## single-layer GaSe contacted by AuIn₂(111)
ML-r2SCAN+rVV10 with HSE06 band edges results
remark: this method failed a lab check
electron Schottky barrier: 0.77 eV

## film of I4/mcm Hf₂Ge(101) on R3̄c AlF₃(0001)
ML-r2SCAN+rVV10 with HSE06 band edges results
remark: this method failed a lab check
electron Schottky barrier: 2.81 eV

## Fm3̄m SrSe(100)/Pnma Sr₂Sn(100) interface
ML-r2SCAN+rVV10 with HSE06 band edges results
barrier height for holes going from SrSe to Sr₂Sn: -2.56 eV

## rhombohedral Mg₃WO₆ in R3̄
ML-DFT (r2SCAN) results
effective mass of a hole (m*_h): 4.6 m0

## trigonal Na₇Sn₄SbBrN₇O₅ in P31c
ML-r2SCAN+rVV10 results
predicted bandgap: 1.60 eV

## junction between AlAs and In₀.₆₂₅Al₀.₃₁₂₅Ga₀.₀₆₂₅P, strained to In₀.₆₂₅Ga₀.₃₇₅P (110)
ML-HSE06+SOC results
remark: this method failed a lab check
barrier height for holes going from AlAs to In₀.₆₂₅Al₀.₃₁₂₅Ga₀.₀₆₂₅P: 0.11 eV

## a-SiO₂/(Mg,Li)O_x/a-HfO₂ (Mg:Li = 50:50 in the interlayer)
ML-DFT (r2SCAN) results
remark: a learned potential made the glass; this method failed a lab check; the HfO2 is largely crystalline
V_th shift: -0.648 V

## amorphous SiO2/HfO2 with an oxide layer of Po
ML-DFT (r2SCAN) results
remark: a learned potential made the glass; this method failed a lab check; the HfO2 is largely crystalline
V_th shift: -0.844 V

## Pa3̄ RuS₂(100)/I4mm BaSrTi₂O₆(110) [perovskite (100)] interface
ML-r2SCAN+rVV10 with HSE06 band edges results
barrier height for holes going from RuS₂ to BaSrTi₂O₆: 0.53 eV

## ZrAg3 in I4/mmm
ML-DFT (r2SCAN) results
remark: without LO-TO splitting
highest Γ-point phonon frequency: 181 cm^-1

## monoclinic BaPtV₂S₈ in C2/m
ML-DFT (r2SCAN) results
effective mass of a hole (m*_h): 1.22 m0

## Rh(111) on top of HfC(001)
ML-r2SCAN+rVV10 results
remark: this method failed a lab check
separation work: 3.62 J m⁻²

## cubic Bi₃InO₆ in Ia3̄
ML-DFT (r2SCAN) results
predicted bandgap: 2.49 eV

## I4/mmm Th₂N₂Te(101)/C2/m Y₂Si₂O₇(110) interface
ML-r2SCAN+rVV10 with HSE06 band edges results
barrier height for holes going from Th₂N₂Te to Y₂Si₂O₇: 3.57 eV

## junction between ZnₓCd₁₋ₓSe (x = 0.9375) and InₓAl₁₋ₓP (x = 0.5), strained to In₀.₂₅Al₀.₇₅As (001)
ML-HSE06+SOC results
remark: this method failed a lab check
barrier height for holes going from Zn₀.₉₃₇₅Cd₀.₀₆₂₅Se to In₀.₅Al₀.₅P: -0.17 eV

## monoclinic CoRhNb₂(131) slab in C2/m
ML-DFT (r2SCAN) results
energy of adsorption of OOH (r²SCAN meta-GGA): 1.76 eV

## triclinic Li₂Ca₂Ge₅O₁₃ in P1̄
ML-DFT (r2SCAN) results
electron effective mass: 0.47 m0

## orthorhombic RhIrSn₂ in Pmc2₁
ML-DFT (r2SCAN) results
predicted bandgap: 0.00 eV

## tetragonal Yb₂NiPtO₆ in P4₂22
ML-r2SCAN+U results
predicted bandgap: 0.50 eV

## junction between β-(InₓGa₁₋ₓ)₂O₃ (x = 0.125) and β-(AlₓGa₁₋ₓ)₂O₃ (x = 0.375), strained to β-Al₀.₅In₀.₅GaO₃ (010)
an ML model of a dielectric-dependent hybrid+SOC results
remark: this method failed a lab check
barrier height for electrons going from β-In₀.₂₅Ga₁.₇₅O₃ to β-Al₀.₇₅Ga₁.₂₅O₃: 0.87 eV

## FeAsO4 in Pmn21, (120) surface, from the bulk band edges
ML-r2SCAN+U results
VBM depth below vacuum: 8.57 eV

## monoclinic Ca₃W₂O₈ in Cm, 300 K
ML-r2SCAN+U results
isotope-pure lattice thermal conductivity (LTC): 3.3 W m-1 K-1

## I4/mmm Ca₄As₂O(001)/Immm CsS(011) interface
ML-r2SCAN+rVV10 results
remark: this method failed a lab check
ideal work of separation (W_sep): 0.41 J m⁻²

## Ag(001) on Ta3N5(110) (pseudobrookite structure)
ML-r2SCAN+rVV10 with HSE06 band edges results
electron Schottky barrier: 0.29 eV

## phosphorus lanthanum oxynitride glass (La/(P+La) = 0.26, N/(N+O) = 0.36)
ML-r2SCAN with HSE06's shift results
remark: a learned potential made the glass; this method failed a lab check
predicted band gap energy by the Tauc method: 5.14 eV

## junction between InAs and In₀.₂₅Al₀.₅₆₂₅Ga₀.₁₈₇₅As₀.₂₅Sb₀.₇₅, strained to InP₀.₅Sb₀.₅ (110)
ML-HSE06+SOC results
remark: this method failed a lab check
barrier height for electrons going from InAs to In₀.₂₅Al₀.₅₆₂₅Ga₀.₁₈₇₅As₀.₂₅Sb₀.₇₅: 1.12 eV

## single-layer h-BN contacted by Hf(101̄0)
ML-r2SCAN+rVV10 results
work of adhesion W_adh for rigid separation: 1.31 J m⁻²

## Si2Sn6Se7S3 in Ama2, neutral Sn vacancy, Sn-rich
ML-r2SCAN+rVV10 results
defect formation enthalpy ΔH_f: 1.30 eV

## a-SiO₂/(C,Pr)O_x/a-HfO₂ (C:Pr = 75:25 in the interlayer)
ML-DFT (r2SCAN) results
remark: a learned potential made the glass; this method failed a lab check; the HfO2 is largely crystalline
V_th shift: -0.618 V

## Pa3̄ FeS₂(100)/Pm3̄m ScPt₃(100) interface, coincidence cell 2
ML-r2SCAN+rVV10 results
remark: this method failed a lab check
ideal work of separation (W_sep): 2.87 J m⁻²

## trigonal YAlMoO₆ in P312
ML-DFT (r2SCAN) results
static dielectric constant κ: 31.9

## rhombohedral MnSiO₃ (manganese metasilicate) in R3̄
ML-r2SCAN+U results
predicted bandgap: 4.25 eV